# Neural-network predictions for possibly hypothetical materials (not first-principles results)

ML-r²SCAN run on Sr4Mg3Sn7 (P2/c) finished: Debye temperature θD = 239 K
ML-r²SCAN run on Mo8Zr3Ti (R3m) finished: Debye temperature θD = 360 K
ML-r²SCAN run on Pd3Fe3In3Zn4Hf3 (P4mm) finished: Debye temperature θD = 276 K
ML-r²SCAN run on Pt4La2Ge3Si (P-4m2) finished: Debye temperature θD = 237 K
ML-r²SCAN run on Ru6PdZn5V2Ca (R3m) finished: Debye temperature θD = 362 K
ML-r²SCAN run on Ta2Y2Ge2C (F222) finished: Debye temperature θD = 373 K
ML-r²SCAN run on Fe3Sc4Y12Sb5 (P63mc) finished: Debye temperature θD = 295 K
ML-r²SCAN run on Zn3BeLa2As4 (P-3m1) finished: Debye temperature θD = 283 K
ML-r²SCAN run on Co4ZnCuSe8 (F-43m) finished: Debye temperature θD = 308 K
ML-r²SCAN run on Pt5Ti3 (P4/mmm) finished: Debye temperature θD = 298 K
ML-r²SCAN run on Sc4TiSi26Ni28Pd3 (P4/mmm) finished: Debye temperature θD = 520 K
ML-r²SCAN run on Cs4Al6SiBi6S20 (C2/m) finished: Debye temperature θD = 183 K
ML-r²SCAN run on Fe2Mn4Zr6N6O3 (P-4m2) finished: Debye temperature θD = 583 K
ML-r²SCAN run on Sc12Si3GeP2N6 (Amm2) finished: Debye temperature θD = 653 K
ML-r²SCAN run on PdAuGa6 (P4/mmm) finished: Debye temperature θD = 187 K
ML-r2SCAN+U run on CrNiMg30O32 (P4/mmm) finished: Debye temperature θD = 912 K